| Crystal | Symmetry | System | Functional | Ionization energy [eV] |
|---|---|---|---|---|
| CdAg2GePb16Se2S24(001) surface | No. 12 | from the bulk band edges | ML-r²SCAN+rVV10 | 5.07 |